{"formula": "hexagonal BaCa3F4O16Tc4", "sg": "P6_3", "xc": "ML-r2SCAN", "bulk modulus under hydrostatic loading [GPa]": 41}
{"formula": "FeAlRh2O6", "sg": "Pmma", "case": "at 300 K", "xc": "ML-r2SCAN+U", "anharmonic phonon linewidth as a percentage of phonon frequency (weighted by heat capacity)": 0.90}
{"formula": "rhombohedral AlCeH6", "sg": "R-3m", "xc": "ML-r2SCAN", "maximum sphere-projected spin moment [μ_B]": 0.88}
{"formula": "amorphous Ge33Si26Se41", "xc": "ML-r2SCAN+rVV10", "remark": "a learned potential made the glass", "mean coordination number ⟨r⟩": 3.1}